Compound  Symmetry  Functional  Result
Ac2ONBr  No. 119  ML-r²SCAN  r2SCAN-calculated ε_inf 4.92
Ba3Y2O6  No. 64  ML-r²SCAN  r2SCAN-calculated ε_inf 3.88
C7H8N2OS2  No. 2  ML-r²SCAN  r2SCAN-calculated ε_inf 3.25
Mg2Zn5InGaO10  R-3m  ML-r2SCANh  ε_∞ 3.70
Lu15W8MoO48  P1  ML-r²SCAN  ε_∞ 4.88
CuNiO3  No. 148  ML-r²SCAN  r2SCAN-calculated ε_inf 19.7
C2H8Co2O8P2  No. 2  ML-HSE  ε_∞ 2.63
FeIn2CrO6  No. 146  ML-r2SCAN+U and HSE06  ε_∞ 4.88
matlockite-type BaHBr  -  ML-r2SCAN and r2SCAN+rVV10  ε_∞ 3.66
HgLu3SiN5  No. 20  ML-r²SCAN  r2SCAN-calculated ε_inf 7.42
CaV2O6  No. 147  ML-r²SCAN  r2SCAN-calculated ε_inf 4.73
MgWO4·H2O  No. 14  ML-HSE  ε_∞ 2.68
Hf7TeO16  No. 1  ML-HSE06, on the structure from r2SCAN  ε_∞ 4.49
BaNb2O6  No. 193  ML-r²SCAN  r2SCAN-calculated ε_inf 3.96
LaPrO2Te  No. 107  ML-r²SCAN  r2SCAN-calculated ε_inf 6.30
Sc3AsSe2S  No. 85  ML-r2SCAN and r2SCAN+rVV10  ε_∞ 10.4